Surrogate-model predictions

## hexagonal La2O3, interstitial Zr atom [+2]
ML-predicted r2SCAN results
migration barrier: 1.47 eV

## MgO [Fm-3m], nearest-neighbor pair of Li in place of one Mg atom and an As atom occupying a Mg site
ML-estimated HSE06 results
remark: shallow levels aren't counted
position of the +2/+1 level above the VBM: 2.52 eV

## bixbyite In2O3 [Ia-3], complex of Ti at a site normally held by In and W on the In sublattice at nearest-neighbour separation
ML-predicted HSE06 results
remark: shallow levels aren't counted
thermodynamic +4/+3 level above the valence band: 2.37 eV

## SiC [P63mc], vacancy-mediated Ti diffusion, 4H, on C's site, paired with a vacancy of C, charge -2
estimated r2SCAN results
energy barrier for diffusion (excluding formation): 4.18 eV

## α-BeO, nearest-neighbor pair of Ta substituting for Be and Ge in place of one Be atom
ML-predicted HSE06 results
remark: shallow levels aren't counted
thermodynamic charge transition level (-2/-3) from the valence band: 8.6 eV

## zinc-blende GaAs, Zn on Ga's site next to interstitial O
ML-estimated HSE06 results
complex binding energy with E_F at the conduction band's bottom: 0.03 eV

## monoclinic ZrO2 [P21/c], complex of interstitial fluorine and an extra, interstitial nitrogen atom
estimated HSE06 results
remark: shallow levels aren't counted
location of ε(+2/+1) above the valence band edge: 1.46 eV

## alpha-Ge, O_Ge-Si_Ge pair
surrogate HSE06 results
binding energy (positive if they attract) (O_Ge(+1) + Si_Ge(0) → O_Ge–Si_Ge(+1)): 0.36 eV